Estimates for ideal, clean interfaces

Compound  Functional  Remark  Work of separation [J/m^2]
P6$_{3}$/mmc Sm (0001)/Fm$\bar{3}$m Cs$_{2}$SnCl$_{6}$ (100)  ML-r2SCAN+rVV10  this method failed a lab check: work of separation  0.42
Fm$\bar{3}$m Rh (110)/R$\bar{3}$ CaSnF$_{6}$ (11$\bar{2}$0)  ML-r2SCAN+rVV10  this method failed a lab check: work of separation  0.7
Im-3m Ta(100) on F-43m BN(100)  ML-r2SCAN+rVV10  this method failed a lab check: work of separation  3.88
Pm$\bar{3}$m YPt$_{3}$ (110)/P2$_{1}$3 ZrOS (100)  ML-r2SCAN+rVV10  this method failed a lab check: work of separation  2.3
P6/mmm ThIr$_{5}$ (0001)/P2$_{1}$/m HfSe$_{3}$ (001)  ML-r2SCAN+rVV10  this method failed a lab check: work of separation  2.07
Pm-3m YPt3(111) on I41/amd Sn(100)  ML-r2SCAN+rVV10  -  2.37
C2/m TaAs2(20-1) on Fm-3m Li2S(110)  ML-r2SCAN+rVV10  this method failed a lab check: work of separation  0.57
Fm-3m ZrN(100) on Pa-3 ZnSe2(100)  ML-r2SCAN+rVV10  this method failed a lab check: work of separation  1.8
R-3m Bi(01-15) on Fm-3m PtIn2(111)  ML-r2SCAN+rVV10  -  1.02
Ce(001) on MgF2(110) (rutile structure)  ML-r2SCAN+rVV10  this method failed a lab check: a work of adhesion's change between two substrates  0.83
R-3c Ni3C(10-14) on P4/mcc TaTe4(110)  ML-r2SCAN+rVV10  -  2.11
P6$_{3}$/mcm Nb$_{5}$N$_{6}$ (10$\bar{1}$0)/I4/mmm NbGa$_{3}$ (101)  ML-r2SCAN+rVV10  -  3.1
P6$_{3}$/mmc Sr (0001)/Fd$\bar{3}$m NdPt$_{2}$ (100)  ML-r2SCAN+rVV10  -  2.2
Fm$\bar{3}$m Ir$_{2}$P (110)/C2/m Ti$_{8}$Se$_{3}$ (001)  ML-r2SCAN+rVV10  -  3.91
I4/mcm Ni$_{2}$B (101)/P4/mmm TiAl (101)  ML-r2SCAN+rVV10  -  4.51
Pm$\bar{3}$n Mo$_{3}$Ga (100)/Fm$\bar{3}$m Ca (111)  ML-r2SCAN+rVV10  -  2.55